Estimates, from a fitted model

Columns: ML-estimated lattice constant [nm]; ML-estimated compression modulus [GPa]; ML-estimated thermal conductivity [W m⁻¹ K⁻¹]; ML-estimated characteristic Debye temperature [kelvin]
SnAsSe (space group P4/nmm) 0.4530 35.9 1.65 211
CeZnCuP2 (space group P-3m1) 0.4070 81 2.79 327
Na2Mo9S11 (space group R-3c) 0.912 68 2.48 284
SrMnFeSbO6 (space group R-3c) 0.646 146 3.23 470
Cr0.5Zr0.5N0.73 (space group Fm-3m) 0.5016 203 10.6 540
PbNi0.2688Co0.0141Nb0.567Ge0.15O3 (space group P4mm) 0.4645 103 1.35 323
Cs4BSbClO4F (space group P213) 0.945 22.2 0.52 160
Rb8SiS6 (space group P63cm) 1.136 19.7 0.68 170